Surrogate-model predictions for known or invented materials

hexagonal Mg (0001)/c-BN (100) interface / ML-r2SCAN+rVV10 with HSE06 band edges (remark: this method failed a lab check) / p-SBH: 2.91 eV
R-3m Y2C(0001) on I41/amd HfSiO4(110) / ML-r2SCAN+rVV10 with HSE06 band edges (remark: this method failed a lab check) / p-SBH: 5.74 eV
I41md NbP(001) on Ibam Ba2ZnAs2(010) / ML-r2SCAN+rVV10 with HSE06 band edges (remark: this method failed a lab check) / p-SBH: 0.92 eV
tetragonal MoO2 (100)/rhombohedral NaHF2 (01-12) interface / ML-r2SCAN+rVV10 with HSE06 band edges (remark: this method failed a lab check) / p-SBH: 4.52 eV
tetragonal Ta2Se (001)/trigonal La2O2S (0001) interface / ML-r2SCAN+rVV10 with HSE06 band edges (remark: this method failed a lab check) / p-SBH: 1.83 eV
I4/mmm In(101) on P42/mbc PdSe(001) / ML-r2SCAN+rVV10 with HSE06 band edges (remark: this method failed a lab check) / p-SBH: 0.77 eV
Cmcm ScGe2(010) on R-3m RbDyO2(10-14) / ML-r2SCAN+rVV10 with HSE06 band edges (remark: this method failed a lab check; 4f levels left out) / p-SBH: 3.75 eV
P6/mmm SrPd5(10-10) on F-43m AlSb(110) / ML-r2SCAN+rVV10 with HSE06 band edges (remark: this method failed a lab check) / p-SBH: 0.58 eV
P63/mmc Tb(0001) on R-3 CaMgC2O6(21-34) / ML-r2SCAN+rVV10 with HSE06 band edges (remark: this method failed a lab check; 4f levels left out) / p-SBH: 5.82 eV
tetragonal Nb5Ge3 (211)/rhombohedral GeTe (11-20) interface / ML-r2SCAN+rVV10 with HSE06 band edges (remark: this method failed a lab check) / p-SBH: 0.11 eV
hexagonal Pm (0001)/tetragonal CuAlS2 (101) interface / ML-r2SCAN+rVV10 with HSE06 band edges (remark: this method failed a lab check; 4f levels left out) / p-SBH: 2.02 eV
C2/m Ni3Sn4(100) on Pmc21 ScAlN2(100) [wurtzite (11-20)] / ML-r2SCAN+rVV10 with HSE06 band edges (remark: this method failed a lab check) / p-SBH: 2.07 eV